Properties predicted by machine learning for real and hypothetical materials (not first-principles results)

When orthorhombic SrIn₂AsN (Pnma, orthorhombic) is calculated with ML-G0W0 with spin-orbit coupling, the estimated bandgap energy is 0.81 eV.
When orthorhombic TlBS₂ (Pmc2₁, orthorhombic) is calculated with ML-HSE06, the estimated bandgap energy is 2.20 eV.
When orthorhombic LiTl₂PbBr₅ (Cmc2₁, orthorhombic) is calculated with ML-HSE06, the estimated bandgap energy is 3.27 eV.
When monoclinic Y₂₄InGa₇O₄₈ (Cm, monoclinic) is calculated with ML-HSE06, the estimated bandgap energy is 5.04 eV.
When tetragonal SiNi₁₆Sn₃As₂ (I4₁/amd, tetragonal) is calculated with ML-HSE06, the estimated bandgap energy is 0.00 eV.
When CaGdLuO4 (Imma) is calculated with ML-DD-RSH-CAM with spin-orbit coupling, the estimated bandgap energy is 6.79 eV.
We ran ML-HSE06 on triclinic Cs₂Sb₂TeS₃ (P1, triclinic) and found that its estimated bandgap energy is 2.11 eV.
When orthorhombic WPdMnSn (Pmmm, orthorhombic) is calculated with ML-HSE06, the estimated bandgap energy is 0.00 eV.
We ran ML-HSE06 on monoclinic Ru₇MoAg₁₆ (Pm, monoclinic) and found that its estimated bandgap energy is 0.00 eV.
When HfZr2TiO8 (I-42m) is calculated with ML-HSE06, the estimated bandgap energy is 4.91 eV.
We ran ML-HSE06 on orthorhombic Rb₂HfI₆ (F222, orthorhombic) and found that its estimated bandgap energy is 3.08 eV.
When monoclinic KRhP₂O₇ (P2₁/c, monoclinic) is calculated with ML-HSE06, the estimated bandgap energy is 3.80 eV.